Neural-network predictions for possibly hypothetical materials (not calculations):

| compound | space group | case | functional | remark | result |
|---|---|---|---|---|---|
| monoclinic F3 Ge4 S12 Zn2 | C2/c | temperature: 300 K | ML-r²SCAN | - | 4ph percentage of the scattering rate of heat-carrying modes 17.4 |
| monoclinic Ir1 Pd5 Sr4 | C2/m | - | ML-r²SCAN | - | imaginary part of the interband dielectric function at 1 eV 25.6 |
| orthorhombic C2H5O5P | P212121 | - | ML-r²SCAN | - | widest gap in the phonon density of states 1290 cm⁻¹ |
| triclinic H2 N11 P3 Sr4 Zr3 | P-1 | - | ML-r²SCAN | - | universal anisotropy index (5G_V/GR + KV/KR − 6) 0.95 |
| MnMo2O8 | P-1 | at 300 K | ML-r2SCAN+U+rVV10 | - | median speed of heat-carrying phonons 3.09 km s⁻¹ |
| monoclinic C28H18Br4O2 | C2 | - | ML-r2SCAN + spin-orbit coupling | - | conduction-band spin-splitting coefficient α 0.0725 eV Å |
| Cr3SeO12 | R-3m | - | ML-r2SCAN shifted to the HSE06 gap | - | α_dir(589 nm) 0.0 per μm |
| monoclinic Lu1 Nd1 O6 Sc2 | P21/m | - | ML-DD-r2SCANH with spin-orbit coupling | 4f levels left out | minimum direct energy gap less the fundamental gap with the dielectric-dependent hybrid DD-r²SCANH 0.008 eV |
| tetragonal Al1 F1 O10 Rb2 Si4 | I4/m | - | ML-HSE06 | - | birefringence 0.014 |
| tetragonal Ca2 Ga3 Sn1 Zn4 | P-4m2 | - | ML-r²SCAN | - | Fermi-level density of states g(EF) in the presence of SOC 0.300 per eV per atom |
| tetragonal Ge4 Si4 Ta5 | I4/m | - | ML-r²SCAN | - | imaginary part of the interband dielectric function at 2 eV 22.4 |
| Cs3Y2Br9 | P63/mmc | - | ML-r2SCAN+rVV10 shifted to the HSE06 gap | - | index of refraction at 589 nm for light polarized perpendicular to the c-axis 1.84 |